Approximate values: calculated results with some random noise added.

Going by approximate r2SCAN, the relative energy (Si site in bulk-like Si$_{0.5}$Ge$_{0.5}$ vs. main interface site) for Be substituting for Ge or Si at the Si$_{0.5}$Ge$_{0.5}$/Si(110) heterointerface (1.19·10¹⁴ at./cm²) (remark: the alloy is an ordered stand-in) should be -0.1 eV.
The approximate r2SCAN+rVV10 with HSE06 band edges functional places the conduction band lineup (IrF$_{3}$ measured from Rb$_{2}$Te) for R-3c IrF3(10-14) on Fm-3m Rb2Te(110) at about -0.7 eV.
At the approximate HSE06 level, the pair binding energy (energy released on pairing) for neutral pair from neutral constituents for the beryllium-arsenic pair (BeGa–AsN) in wurtzite GaN (P6$_{3}$mc, no. 186) (remark: As_N–Be_Ga can rearrange into a lower defect) is about 1.75 eV.
Approximate r2SCAN (VASP, relaxed) | phosphorus substituted for germanium on the film side of the interface between amorphous Ti$_{0.50}$(Si,Ge)0.50 and the Si$_{0.5}$Ge$_{0.5}$ substrate (sample 6, site 8, surrounded by 6 Ti and 1 Ge) | E$_{seg}$ (bulk → site) | -2.09 eV
Question: For C replacing Ge or Si at the interface between Ge and the Si(110) substrate (0.8·10¹⁴ at./cm²), what is the band offset shift (Ge − Si) in approximate r2SCAN? Answer: about 0.0 eV.
According to approximate r2SCAN, the rigid work of separation for MnSb on amorphous Al2O3 (remark: a learned potential made the glass) equals about 0.1 J/m^2.
With exchange and correlation described by approximate r2SCAN, the migration energy (E$_{m}$) parallel to [0 0 1] for vacancy-mediated niobium diffusion on the germanium sublattice in rutile GeO$_{2}$ (3- charge state) is about 4.06 eV.
[approximate HSE06] The pair binding energy (energy released on pairing) for Li$_{Mg}$′ + Li$_{Mg}^{×}$ → (Li$_{Mg}$-Li$_{Mg}$)′ for the lithium-lithium pair (LiMg–LiMg) in rock-salt MgO is about 0.2 eV.
The predicted segregation energy per defect for a Σ19(331) grain boundary in Cu, second form, with O in hole 1, using approximate r2SCAN, is about -1.03 eV.
Next is titanium hopping between interstitial positions in monoclinic ZrO$_{2}$ (2+ charge state) (remark: If the spin changes on the way, to 2 unpaired electrons, the barrier in HSE06 could be as low as 2.35 eV), where approximate r2SCAN puts the migration energy (E$_{m}$) parallel to [1 0 1] at about 2.09 eV.
Next is a Σ13(134) W grain boundary with H at interstitial site 2, where approximate r2SCAN (VASP, on a learned potential's structure, cutoff ev: 450, mesh ang: 32, semicore: True) puts the segregation energy per defect at -0.99 eV.
Approximate r2SCAN+rVV10 with HSE06 band edges predicts the valence band lineup (Ge$_{3}$N$_{4}$ measured from LaOF) for P31c Ge3N4(10-10) on P4/nmm LaOF(100) to be about 0.37 eV.
Density functional theory with approximate r2SCAN puts the dopant energy at the interface relative to that in bulk Si$_{0.25}$Ge$_{0.75}$ for nitrogen replacing germanium or silicon at the interface between the Ge layer and the Si$_{0.25}$Ge$_{0.75}$(001) substrate (0.79·10¹⁴ at./cm²) (remark: another sort of site lies lower; the alloy is an ordered stand-in) at about -0.01 eV.
This section concerns a-Ti$_{0.6}$La$_{0.4}$O$_{1.8}$/4H-SiC (remark: a learned potential made the glass), whose valence band offset (VBO, hole barrier) in approximate r2SCAN with hybrid band edges is about 2.40 eV.
Approximate r2SCAN predicts the (6+/4+) transition level above the valence band for the titanium-carbon pair (TiZr–CO) in monoclinic ZrO$_{2}$ (P2$_{1}$/c, no. 14) (remark: the host may rearrange around C_O–Ti_Zr(+6); C_O–Ti_Zr(+6) may not be converged) to be 1.40 eV.
Approximate r2SCAN+rVV10 unrelaxed W$_{sep}$ for the ML PdS$_{2}$/Pt(100) interface: about 1.84 J/m^2.
